Estimated by a model fitted to DFT

{"formula": "c-indium(III) oxide", "case": "titanium-barium pair (Ti_{In}–Ba_{In})", "xc": "ML-HSE06 hybrid DFT", "complex binding energy (Fermi level at the host's own trapped hole's level, positive = bound) [eV]": 0.23}
{"formula": "gallium(III) nitride", "case": "zirconium-beryllium pair (Zr_{Ga}–Be_{Ga})", "xc": "estimated HSE06 hybrid DFT", "complex binding energy ((Be_{Ga}–Zr_{Ga})^× from Be_{Ga}′ + Zr_{Ga}^•, positive = bound) [eV]": 0.6}
{"formula": "zirconium orthosilicate", "sg": "No. 141", "case": "tin-nitrogen pair (Sn_{Zr}–N_{O})", "xc": "ML-predicted HSE06 hybrid DFT", "complex binding energy ((N_{O}–Sn_{Zr})^••• from N_{O}^••• + Sn_{Zr}^×, positive = bound) [eV]": 0.76}
{"formula": "zinc blende Si0.5Ge0.5", "sg": "No. 216", "case": "selenium-boron pair (Se_{Si}–B_{Ge}), alloy in an ordered configuration", "xc": "estimated HSE06 hybrid DFT", "complex binding energy ((B_{Ge}–Se_{Si})^• from B_{Ge}′ + Se_{Si}^••, positive = bound) [eV]": 0.64}
{"formula": "4H-silicon carbide", "case": "sodium-gallium pair (Na_{i}–Ga_{Si})", "xc": "ML-predicted HSE06 hybrid DFT", "complex binding energy (neutral pair from neutral constituents, positive = bound) [eV]": 3.58}
{"formula": "A-lanthana", "case": "hydrogen-iron pair (H_{i}–Fe_{i})", "xc": "surrogate HSE06 hybrid DFT", "complex binding energy ((Fe_{i}–H_{i})^•••• from Fe_{i}^••• + H_{i}^•, positive = bound) [eV]": -0.27}
{"formula": "cubic boron nitride", "case": "vacancy-bromine pair (V_{N}–Br_{N})", "xc": "ML-HSE06 hybrid DFT", "complex binding energy ((Br_{N}–V_{N})^× from Br_{N}^• + V_{N}′, positive = bound) [eV]": 3.24}
{"formula": "zinc-blende GaSb", "sg": "F-43m", "case": "Be on Ga's site next to Sn on Ga's site", "xc": "ML-estimated HSE06 hybrid DFT", "complex binding energy (E_F at the VBM, positive = bound) [eV]": 0.25}